YNiRh4Ge2 in R-3m, no. 166, neutral yttrium vacancy (V_Y), Y-rich; ML-r2SCAN; energy of formation 3.93 eV
W4Cu2O in Fd-3m, neutral Cu vacancy, Cu-rich; ML-r2SCAN; energy of formation 1.20 eV
ordered Mg0.25Zn0.75S in P-43m, no. 215, neutral magnesium vacancy (V_Mg), Mg-rich; ML-r²SCAN+rVV10; energy of formation 6.07 eV
Al2B24C in Pnn2, no. 34, neutral boron vacancy (V_B), B-rich; ML-r2SCAN; energy of formation 2.47 eV